Estimates, from a fitted model

Columns: ML-estimated elastic constant C12 [GPa]; ML-estimated bulk modulus [GPa]; ML-estimated Debye temperature θ_D [K]
V0.97Ta0.03: 122 162 368
Ca3MnCo4Si2Ge4: 53 96 366
Nb0.77W0.23: 148 198 281
indium trihydride (InH3): 10.3 16.4 230
Mn3B2(SiO4)3: 94 143 658
Tb2Be2GeO7: 110 170 548
Sm0.98Pr0.02: 25.1 36.9 165
Fe0.891Ni0.099O: 120 160 461
Mg0.95Mn0.05O2H2: 44.3 41.6 570
Eu8AgIr2: 21.6 29.1 140
La4Fe3: 25.0 40.2 164
Ce0.6Pr0.4: 17.6 24.1 137
YSn: 34.2 69 281
Tb3Mn3Y2Si: 32.0 61 240
cobalt(III) oxide (Co2O3): 163 236 619
HBrO3: 13.2 17.3 247
ordered Ge0.5Sn0.5O2: 92 223 614
Cu0.93Au0.07: 123 147 321
K7Be2F11: 18.2 31.2 322
SrK2O2: 25.8 46.6 336
Ce(Al3Ni)4: 60 111 520
Cs0.5K0.5 (Im-3m): 2.42 2.44 54.6
Na3Ti2F11: 20.5 32.9 368
Ba3Dy4TiSi4O19: 69 110 435